Properties predicted by machine learning for possibly hypothetical materials (not first-principles results)

| Formula | Method | Result |
|---|---|---|
| Fm-3m BaF2(111) on R-3c Fe2O3(01-12) | ML-r²SCAN+rVV10 with HSE06 band edges | valence band discontinuity ΔEv (positive if higher in BaF2) -3.35 eV |
| Ga2O3(100) [C2/m]/SiB3(100) [Imma] stack | ML-r²SCAN+rVV10 with HSE06 band edges | valence band discontinuity ΔEv (positive if higher in Ga2O3) -2.87 eV |